Estimated by a model fitted to DFT

orthorhombic Ta₃N₅ (001)/orthorhombic Ca₂Ge (011) junction by ML-r2SCAN+rVV10 -> work of separation 1.78 J/m²
CuPd (110) on top of SrMoO₄ (112) by ML-r2SCAN+rVV10 (remark: this method failed a lab check: a work of adhesion's change between two substrates) -> work of separation 0.8 J/m²
orthorhombic V₆Si₅ (010)/orthorhombic Pt₃Ge₂ (101) junction by ML-r2SCAN+rVV10 -> work of separation 3.33 J/m²
P3121 AlPO4(10-10) on R-3 MnTiO3(01-12) by ML-r2SCAN+rVV10 -> work of separation 1.33 J/m²
tetragonal Hf₃Si₂ (111)/cubic KBr (110) junction by ML-r2SCAN+rVV10 (remark: this method failed a lab check: work of separation) -> work of separation 0.6 J/m²
I4/mmm TiGa3(112) on Fm-3m ScS(100) by ML-r2SCAN+rVV10 -> work of separation 1.72 J/m²
Im-3m V(110) on I-42d AgGaSe2(101) by ML-r2SCAN+rVV10 (remark: this method failed a lab check: work of separation) -> work of separation 2.53 J/m²
Cmcm HfGe2(010) on Fm-3m HoS(100) by ML-r2SCAN+rVV10 -> work of separation 2.31 J/m²